Estimated by a model fitted to DFT

ML-estimated r2SCAN+rVV10 run on Nb₂C (011̄1) covered by Pt (001) (remark: this method has passed no lab check, and failed one on pairs that react) finished: ideal work of separation = 4.9 J m⁻²
ML-estimated r2SCAN+rVV10 run on Pm-3m SrHg(100) on Fm-3m CaTe(100) (remark: this method failed a lab check: work of separation) finished: ideal work of separation = 0.61 J m⁻²
ML-estimated r2SCAN+rVV10 run on P-6m2 TaN(11-20) on F-43m InP(110) (remark: this method failed a lab check: work of separation) finished: ideal work of separation = 1.76 J m⁻²
ML-estimated r2SCAN+rVV10 run on trigonal HfTe₂ (0001) covered by tetragonal CrO₂ (110) finished: ideal work of separation = 0.7 J m⁻²
ML-estimated r2SCAN+rVV10 run on Fd-3m LaNi2(100) on Immm LiC(011) (remark: this method failed a lab check: work of separation) finished: ideal work of separation = 1.62 J m⁻²
ML-estimated r2SCAN+rVV10 run on I41/amd ThCl4(101) on Pnma BeAl2O4(100) finished: ideal work of separation = 0.9 J m⁻²
ML-estimated r2SCAN+rVV10 run on rhombohedral Ti₂O₃ (0001) covered by cubic Pd₃Sn (111) finished: ideal work of separation = 2.2 J m⁻²
ML-estimated r2SCAN+rVV10 run on monoclinic HfSe₃ (001) covered by trigonal Sb₂Te (0001) (remark: this method failed a lab check: work of separation) finished: ideal work of separation = 0.32 J m⁻²
ML-estimated r2SCAN+rVV10 run on trigonal Ta₂C (0001) covered by tetragonal W₅Si₃ (101) finished: ideal work of separation = 5.08 J m⁻²
ML-estimated r2SCAN+rVV10 run on orthorhombic K₂S₃ (100) covered by rhombohedral InBO₃ (101̄4) finished: ideal work of separation = 0.82 J m⁻²
ML-estimated r2SCAN+rVV10 run on cubic Fe₃Al (111) covered by hexagonal ScTe (101̄3) finished: ideal work of separation = 2.52 J m⁻²
ML-estimated r2SCAN+rVV10 run on hexagonal Nd (0001) covered by cubic ThN (100) finished: ideal work of separation = 1.8 J m⁻²